| crystal | theory | remark | W_sep (unrelaxed) [J/m2] |
|---|---|---|---|
| Cu3Zr on top of a-SiO2 | ML-r2SCAN | a learned potential made the glass | 1.07 |
| crystalline V3SnN4 on top of a-Al2O3, with 2 interfacial O atoms per nm² | ML-r2SCAN | a learned potential made the glass | 2.16 |
| crystalline Hf3Ni on top of a-Al2O3 | ML-r2SCAN | a learned potential made the glass | 4.04 |
| crystalline IrMo on amorphous HfO2 with 7 O/nm² between them | ML-r2SCAN | a learned potential made the glass | 2.72 |
| crystalline Nb3HfC4 on top of a-Al2O3 | ML-r2SCAN | a learned potential made the glass | 1.28 |
| crystalline Ta3Ni on top of a-SiO2 | ML-r2SCAN | a learned potential made the glass | 2.48 |
| largely disordered CdZr on top of a-Al2O3 | ML-r2SCAN | a learned potential made the glass | 2.45 |
| PtSr on top of a-HfO2, with 7 interfacial O atoms per nm² | ML-r2SCAN | a learned potential made the glass | 2.86 |
| largely disordered ZrTa on top of a-ZrO2 | ML-r2SCAN | a learned potential made the glass | 4.31 |
| Sb3Ba on top of a-HfO2 | ML-r2SCAN | a learned potential made the glass | 1.28 |
| Mo3Tc on top of a-ZrO2 | ML-r2SCAN | a learned potential made the glass | 2.93 |
| Be3Ti on top of a-HfO2, with 7 interfacial O atoms per nm² | ML-r2SCAN | a learned potential made the glass | 3.31 |
| ZnSi on top of a-HfO2, with 4.5 interfacial O atoms per nm² | ML-r2SCAN | a learned potential made the glass | 3.05 |
| crystalline NiSr on top of a-ZrO2 | ML-r2SCAN | a learned potential made the glass | 2.96 |
| LuMo on top of a-HfO2, with 4.5 interfacial O atoms per nm² | ML-r2SCAN | a learned potential made the glass | 3.84 |
| crystalline W3Ti on amorphous Al2O3 with 7 O/nm² between them | ML-r2SCAN | a learned potential made the glass | 1.90 |
| Pd3Ca on top of a-ZrO2 | ML-r2SCAN | a learned potential made the glass | 2.22 |
| BaTc on top of a-Al2O3 | ML-r2SCAN | a learned potential made the glass | 1.99 |
| largely disordered SrW on top of a-HfSiO4, with 2 interfacial O atoms per nm² | ML-r2SCAN | a learned potential made the glass | 2.64 |
| Ta3Cr on top of a-ZrO2 | ML-r2SCAN | a learned potential made the glass | 3.57 |
| Mo3Sr on amorphous ZrO2 with 2 O/nm² between them | ML-r2SCAN | a learned potential made the glass | 3.02 |
| osmium monosilicide on top of a-HfO2, with 7 interfacial O atoms per nm² | ML-r2SCAN | a learned potential made the glass | 2.93 |
| NbHf on top of a-ZrO2 | ML-r2SCAN | a learned potential made the glass | 4.08 |
| crystalline Hf3Al on top of a-Al2O3, with 2 interfacial O atoms per nm² | ML-r2SCAN | a learned potential made the glass | 3.24 |
| crystalline Ti3BiN4 on amorphous HfO2 with 4.5 O/nm² between them | ML-r2SCAN | a learned potential made the glass | 4.14 |
| Ba3Ni on amorphous HfO2 | ML-r2SCAN | a learned potential made the glass | 2.34 |
| Y3Ru on amorphous Al2O3 | ML-r2SCAN | a learned potential made the glass | 3.28 |
| crystalline MoZr on top of a-HfO2 | ML-r2SCAN | a learned potential made the glass | 3.47 |
| largely disordered IrMg on top of a-Al2O3 | ML-r2SCAN | a learned potential made the glass | 3.47 |
| largely disordered InIr on top of a-HfO2 | ML-r2SCAN | a learned potential made the glass | 1.37 |
| CdTc on top of a-ZrO2 | ML-r2SCAN | a learned potential made the glass | 0.69 |
| Cr3Sb on top of a-Al2O3 | ML-r2SCAN | a learned potential made the glass | 0.44 |